| compound | symmetry | system | theory | result |
|---|---|---|---|---|
| cubic Cd2Si | No. 225 | v_{Cd} migration, ion charge: 2, path: the easiest | ML-r²SCAN on a learned potential's paths | migration barrier 0.34 eV |
| cubic Li2GeW3O12 | No. 212 | (100) surface plane | ML-r²SCAN | surface energy 0.75 J/m² |